{"formula": "La₂Y₉Fe₃Sn₁₄Ge₉", "sg": "Cm", "xc": "ML-r2SCAN", "unscreened plasma frequency [eV]": 2.5}
{"formula": "LuZrSi₅Ni₂", "sg": "Cmcm", "xc": "ML-r2SCAN", "unscreened plasma frequency [eV]": 3.4}
{"formula": "Ba2AgAu6Sn", "sg": "C2/m", "xc": "ML-r2SCAN", "unscreened plasma frequency [eV]": 3.5}
{"formula": "Mg3RhIn3Ge2", "sg": "C2/m", "xc": "ML-r2SCAN", "unscreened plasma frequency [eV]": 4.5}